Estimated by a model fitted to DFT

4H-SiC [P63mc], yttrium incorporated on the silicon sublattice adjacent to interstitial oxygen (Y_Si–O_i) / estimated HSE06 hybrid DFT (remark: shallow levels aren't counted) / transition level above valence band (-1/-3) 2.91 eV
zinc-blende GaAs, hafnium incorporated on the gallium sublattice adjacent to a vacant arsenic site (Hf_Ga–Va_As) / ML-HSE06 hybrid DFT (remark: shallow levels aren't counted) / transition level above valence band (+2/0) 0.43 eV
baddeleyite-type HfO2, titanium incorporated on the hafnium sublattice adjacent to interstitial vanadium / ML-predicted HSE06 hybrid DFT (remark: shallow levels aren't counted) / transition level above valence band (+4/+3) 0.02 eV
alpha-quartz SiO2 [P3221], yttrium incorporated on the silicon sublattice adjacent to a vacant oxygen site (Y_Si–Va_O) / surrogate HSE06 hybrid DFT (remark: shallow levels aren't counted) / transition level above valence band (+1/-1) 4.46 eV